Surrogate-model predictions

{"compound": "Mg(10-10) on a ThIr5(10-10) substrate", "method": "ML-r²SCAN+rVV10", "work of separation [J/m²]": 3.57}
{"compound": "NdTe(100) on an ErAs(100) substrate", "method": "ML-r²SCAN+rVV10", "work of separation [J/m²]": 1.03}
{"compound": "Fm-3m VN(100) on Fm-3m ScAs(100)", "method": "ML-r²SCAN+rVV10", "work of separation [J/m²]": 1.11}
{"compound": "SrMg2As2(0001) on a RbNdO2(0001) substrate", "method": "ML-r²SCAN+rVV10", "work of separation [J/m²]": 0.27}